compound & space group & method & bulk elastic modulus [GPa] \\
\hline
rhombohedral Cs$_{2}$ZnP & R$\bar{3}$m, rhombohedral & ML-DFT-r2SCAN & 11.9 \\
hexagonal HoIn$_{2}$Fe$_{3}$Cu$_{2}$Rh$_{3}$ & P$\bar{6}$m2, hexagonal & ML-DFT-r2SCAN & 141 \\
trigonal TiNbZn & P3m1, trigonal & ML-DFT-r2SCAN & 137 \\
orthorhombic Ca$_{38}$La$_{10}$Ta$_{3}$Ga$_{9}$ & Pmmm, orthorhombic & ML-DFT-r2SCAN & 25.8 \\
monoclinic SmHoAl$_{3}$Si$_{2}$Ni$_{2}$ & Pc, monoclinic & ML-DFT-r2SCAN & 113 \\
Hf4ZnPb2C2 & R3m & ML-DFT-r2SCAN & 114 \\
tetragonal Zr$_{2}$Pt$_{2}$GaSb & I$\bar{4}$2d, tetragonal & ML-DFT-r2SCAN & 146 \\
monoclinic Mg$_{3}$V$_{2}$O$_{8}$ & P2$_{1}$/c, monoclinic & ML-DFT-r2SCAN & 98 \\